Estimates, from a fitted model

ML-estimated C12 [GPa]
AgAu4F13 | 24.5
Ba5Eu2HfAl2O13 | 69
Ni0.93Nb0.07O | 133
Zr0.97Sn0.03O2 | 153
Ho2Ru1.8Sn0.2O7 | 137
Ta0.49Mo0.51 | 163
Hf0.8In0.2O1.909 | 148
cesium trifluorozincate | 34.0
Ga5Mn3Co4Pt4 | 143
Sr0.4Ca0.6CrO3 | 102
Re0.21Os0.79 | 240
CsYbO2 | 35.5
Yb11C10 | 37.9
Tl7Ag2I9 | 13.3
YOs2B2C | 183
Na0.3Rb0.7Br | 7.1
W0.15Ru0.85S1.95 | 70
TcAg2Cl6 | 22.7
RbZnBr3 | 9.6
TaF2 | 83
KNbZnO4 (P4322) | 46.9
RbZn3ICl6 | 10.5
Nb0.1Mo0.9 | 156
CsBi4F13 | 30.4